{"formula": "Cs2Ge2(WO4)3", "sg": "#198", "xc": "ML-DFT-r2SCAN", "speed of sound (transverse waves) [km s⁻¹]": 2.01}
{"formula": "Sc3RhIr2B3", "sg": "P-62m", "xc": "ML-DFT-r2SCAN", "speed of sound (transverse waves) [km s⁻¹]": 3.38}
{"formula": "SrMg4Al2", "sg": "#65", "xc": "ML-DFT-r2SCAN", "speed of sound (transverse waves) [km s⁻¹]": 3.45}
{"formula": "Ir2NbGa", "sg": "P4/mmm", "xc": "ML-DFT-r2SCAN", "speed of sound (transverse waves) [km s⁻¹]": 2.81}
{"formula": "BaAu5Ga2", "sg": "#71", "xc": "ML-DFT-r2SCAN", "speed of sound (transverse waves) [km s⁻¹]": 1.30}
{"formula": "Fe5PdRuPt5", "sg": "I4/mmm", "xc": "ML-DFT-r2SCAN", "speed of sound (transverse waves) [km s⁻¹]": 2.44}
{"formula": "LaGdZnCo8Ag", "sg": "#191", "xc": "ML-DFT-r2SCAN", "speed of sound (transverse waves) [km s⁻¹]": 2.03}
{"formula": "SrAgSn", "sg": "#12", "xc": "ML-DFT-r2SCAN", "speed of sound (transverse waves) [km s⁻¹]": 2.01}
{"formula": "Ga6NiPt2", "sg": "Cmmm", "xc": "ML-DFT-r2SCAN", "speed of sound (transverse waves) [km s⁻¹]": 1.86}
{"formula": "BaNi4Ga6", "sg": "P-6m2", "xc": "ML-DFT-r2SCAN", "speed of sound (transverse waves) [km s⁻¹]": 2.55}
{"formula": "C2H10Li2Se2O8S2", "sg": "#15", "xc": "ML-r²SCAN+rVV10", "speed of sound (transverse waves) [km s⁻¹]": 2.02}
{"formula": "Sn4AsTe2S", "sg": "P2/m", "xc": "ML-r²SCAN+rVV10", "speed of sound (transverse waves) [km s⁻¹]": 2.05}
{"formula": "SrMgMn2O6", "sg": "#14", "xc": "ML-r²SCAN+U", "speed of sound (transverse waves) [km s⁻¹]": 4.03}
{"formula": "BaCaRuO4", "sg": "#107", "xc": "ML-DFT-r2SCAN", "speed of sound (transverse waves) [km s⁻¹]": 3.28}
{"formula": "Y2HfN3", "sg": "#139", "xc": "ML-DFT-r2SCAN", "speed of sound (transverse waves) [km s⁻¹]": 4.28}
{"formula": "FeCoO2", "sg": "#156", "xc": "ML-DFT-r2SCAN", "speed of sound (transverse waves) [km s⁻¹]": 2.62}
{"formula": "YAlO4", "sg": "#98", "xc": "ML-r²SCAN+U", "speed of sound (transverse waves) [km s⁻¹]": 4.06}
{"formula": "YBiS3", "sg": "R3m", "xc": "ML-r²SCAN+rVV10", "speed of sound (transverse waves) [km s⁻¹]": 2.04}
{"formula": "CaMgPtBi", "sg": "#36", "xc": "ML-DFT-r2SCAN", "speed of sound (transverse waves) [km s⁻¹]": 1.81}
{"formula": "Zr2SeTe", "sg": "#194", "xc": "ML-DFT-r2SCAN", "speed of sound (transverse waves) [km s⁻¹]": 2.76}
{"formula": "Pd8Cu2Sb", "sg": "#12", "xc": "ML-DFT-r2SCAN", "speed of sound (transverse waves) [km s⁻¹]": 1.99}
{"formula": "C10H9CuSe3O6PV", "sg": "#2", "xc": "ML-r²SCAN+rVV10", "speed of sound (transverse waves) [km s⁻¹]": 1.59}
{"formula": "Mg4Sn3Ge3O16", "sg": "Cm", "xc": "ML-DFT-r2SCAN", "speed of sound (transverse waves) [km s⁻¹]": 3.52}
{"formula": "NdAl2In3B4O15", "sg": "Cmmm", "xc": "ML-DFT-r2SCAN", "speed of sound (transverse waves) [km s⁻¹]": 3.86}